Read every value below as a machine-learned estimate of what the stated method would give, not as a calculation or measurement. Some random noise has been added.

For a system consisting of the Zn-N pair (Zn_{i}–N_{i}) in alpha-Al2O3 (R-3c), the ML-estimated HSE06 hybrid DFT binding energy of the complex (neutral defects, isolated defects minus complex) is about 5.2 eV.
The value we adopt for the ML-estimated r2SCAN meta-GGA relaxed separation energy per unit area of the Pd (001)/ZnO (10-10) (wurtzite structure) stack with S at a dose of 7.2e14 cm^-2 between the layers (remark: not checked against measurements) is 0.30 J/m2.
For the segregation energy (energy change on moving the dopant from inside the semiconductor to its most stable interface site) of Be on a host lattice site placed at the NbAu2 (relaxed from COD 1510446)-on-Si (100) interface (remark: an idealized interface), ML-estimated r2SCAN meta-GGA yields about -1.64 eV.
With the ML-estimated r2SCAN meta-GGA functional, the relaxed film-substrate work of separation for the Y (0001)/MgO (001) (rock salt structure) boundary decorated with 0.94 ML of S (remark: not checked against measurements) works out to 0.02 J/m2.
When substitutional As on the Ge site at the interface of Ge (111) with an overlayer of YPt3 (remark: an idealized interface) is treated with ML-estimated r2SCAN meta-GGA, the segregation energy (dopant energy at the best interface site minus that inside the semiconductor) is about -1.0 eV.
The relaxed separation work that ML-estimated r2SCAN meta-GGA assigns to the In (101)/CeO2 (111) (fluorite structure) stack with O at 3/4 monolayer coverage between the layers (remark: not checked against measurements) is about 1.2 J/m2.
For the Cr (110)/MgO (001) (rock salt structure) interface after the addition of an amount of O equivalent to 0.58 ML (remark: this method failed a lab check: a work of adhesion's change between two substrates), the work of separation at the ML-estimated r2SCAN+rVV10 level of theory is 0.7 J/m2.
If ML-estimated r2SCAN meta-GGA is used for one Pt atom in an interstitial position at the interface of Si (110) with an overlayer of Ti3Cu4 (remark: an idealized interface), the resulting solute segregation energy (energy with the dopant at its preferred interface site less that with it in the semiconductor) is about -2.77 eV.
